Estimates from a network trained on simulations:

When the point defect Te_i in rhombohedral ordered ZnSe0.5Te0.5 in R3m is calculated with ML-HSE (remark: further charges may be stable), the transition level above valence band (+1/0) is 0.21 eV. When crystalline Pd in contact with a-HfO2 is calculated with ML-r²SCAN (remark: a learned potential made the glass), the unrelaxed work of separation is 1.11 J/m². When tetragonal Hf2SN2 in I4/mmm (at 300 K) is calculated with ML-r²SCAN, the isotopically pure lattice thermal conductivity is 19.2 W/(m K). When the point defect Ni_Zn in monoclinic Ca9Ni2Zn4O14 in C2/m is calculated with ML-r2SCAN with HSE06 band edges (remark: further charges may be stable), the transition level above valence band (0/-1) is 2.30 eV. We ran ML-r2SCAN0 on cubic SrTaF7 in Pa-3 and found that its static dielectric constant is 8.7. When monoclinic K2GeI2Cl4 in C2/m is calculated with ML-HSE, the estimated band gap is 1.79 eV. When the (001) face of perovskite calcium metaplumbate (from the bulk band edges) is calculated with ML-HSE, the ionization energy is 6.85 eV. When amorphous Ni65W17Si18 (at.%) is calculated with ML-r²SCAN (remark: a learned potential made the glass), the formation energy is -0.13 eV/atom. We ran ML-r2SCAN+rVV10 on Al(001) on Si-ended Ti3SiC2(0001) (312 MAX structure) (remark: this method failed a lab check) and found that its work of separation is 2.42 J/m². When amorphous Ti35Si26Y22La17 oxide is calculated with an ML model of a learned potential, the density is 4.47 g/cm³. We ran ML-r2SCAN with hybrid band edges on MoS2 monolayer covered by a-Hf0.9Al0.1O1.95 (remark: a learned potential made the glass; this method failed a lab check) and found that its electron barrier is 2.35 eV. When InLu in contact with a-Al2O3 is calculated with ML-r²SCAN (remark: a learned potential made the glass), the unrelaxed work of separation is 2.49 J/m². We ran ML-r²SCAN on the (130) face of orthorhombic In3O4 in Cmcm and found that its surface energy is 0.64 J/m2. When amorphous Ge11S89 (at.%) is calculated with an ML model of a learned potential, the density is 2.13 g/cm³. When Ag hopping between interstitial positions in hexagonal Bi3AgTeS7 in P63 (ion charge: 1, path: the easiest) is calculated with ML-HSE06 on a learned potential's paths, the migration barrier is 0.33 eV. When interstitial N in C6H8N6O4 in P-1 is calculated with ML-r2SCAN with HSE06 band edges (remark: further charges may be stable), the transition level above valence band (+1/0) is 1.37 eV. We ran ML-r2SCAN+rVV10 on orthorhombic Na4YIn2TcI16 in Pcca and found that its hole mass is 3.5 m_e. When β-AlIn0.5Ga0.5O3/β-AlGaO3 on β-Al0.25Ga1.75O3(−201) is calculated with an ML model of a dielectric-dependent hybrid+SOC (remark: this method failed a lab check), the hole barrier from the first layer into the second is 0.45 eV. We ran ML-r2SCAN with HSE06 band edges on Yb on Mg's site in MgSnN2 in Pna21 (remark: further charges may be stable) and found that its transition level above valence band (+1/0) is 2.03 eV. When Al on Ti's site in TiSn3O8 in Immm is calculated with ML-r2SCAN with HSE06 band edges (remark: further charges may be stable), the transition level above valence band (0/-1) is 0.79 eV. When orthorhombic LiLuHf2O6 in Pmc21 is calculated with ML-HSE, the estimated band gap is 6.49 eV. When tetragonal HfMnAu4 in P4/mmm is calculated with ML-r²SCAN (remark: without LO-TO splitting), the highest zone-center phonon frequency is 174 cm-1. We ran ML-r2SCAN+rVV10 on triclinic Ga3SiAg3Te4O3 in P-1 and found that its mean lattice thermal conductivity with one isotope of each element at 300 K by the Boltzmann equation in r2SCAN is 0.71 W/(m K). When a dilute Sn solute in Pd in Fm-3m is calculated with ML-r²SCAN, the heat of solution from its element is -2.04 eV.